Machine-learning estimates, not calculations

Formula  Symmetry  Case  Method  Remark  Result
TiO2  -  interstitial H atom, q = -1, rutile  estimated HSE06  -  hopping barrier for long-range diffusion 0.85 eV
cubic InP  F-43m  nearest-neighbour configuration of one Li atom in place of a host In atom and P substituting for In  ML-HSE06  -  energy lowering upon pairing, Li_In(-2) + P_In(+2) → Li_In–P_In(0) 1.25 eV
zinc-blende GaP  -  substitutional Li on the Ga site as a nearest neighbour of the In_Ga substitutional defect  ML-HSE06  shallow levels aren't counted  0/-1 level, VBM-referenced 0.15 eV
Al2O3  C2/m  Ru migration by the interstitial mechanism, θ-phase, charge 0  ML-HSE06  -  migration barrier 0.64 eV